Estimates, from a fitted model

For each compound: ML-estimated Debye temperature [K]; ML-estimated melting point [K]; ML-estimated thermal conductivity [W/(m K)]
cubic Pt-Ru compound Pt$_{0.8}$Ru$_{0.2}$ (Fm-3m, #225): 278 1800 44.2
Sm-Mg-Pt compound Sm$_4$MgPt: 188 1200 0.99
lanthanum aluminum cobalt silicide (La$_2$AlCo$_4$Si$_2$): 355 1600 11.8
cesium osmium arsenide (CsOs$_2$As$_2$): 203 1600 6.9
In-Sn-Rh compound In$_5$SnRh: 200 800 30.4
F-43m SnCrCuMn: 269 1200 7.7
Bi-Mn-Co compound BiMn$_{0.9}$Co$_{0.1}$: 159 930 5.8
Hf0.5W0.5: 268 3000 38.0
Ba-Ga-Mo compound Ba$_3$Ga$_2$Mo$_2$: 158 1000 1.24
vanadium rhodium selenide (V$_{4.95}$Rh$_{0.05}$Se$_4$): 327 1700 3.21
praseodymium chromium silicide (PrCrSi$_3$): 376 1500 4.86
cubic platinum tungsten hydride (Pt$_2$WH$_6$) (Fm-3m, #225): 247 770 17.5
Hf-Ta compound Hf$_{0.1}$Ta$_{0.9}$: 246 3000 32.3
LuSiCu$_4$: 327 1400 27.8
yttrium fluoride (Y$_2$F$_7$): 436 1300 5.4
Gd6Ti23: 296 1600 9.4
lanthanum cadmium sulfide (La$_6$CdS$_{15}$): 282 1600 1.17
lithium zirconium selenide (Li$_2$ZrSe$_3$): 259 1300 1.42
In15Ir2Se15: 201 1200 1.09
Gd-Ir-In compound GdIrIn$_2$: 203 1600 14.4
La-Fe-Ir compound LaFe$_2$Ir$_3$: 257 1800 10.1
lanthanum silver arsenide (LaAg$_2$As$_2$): 235 1500 5.2
Fe$_4$CoPAl$_2$: 504 1600 10.1
zirconium titanium niobium nitride (ZrTiNbN$_3$): 665 2900 26.4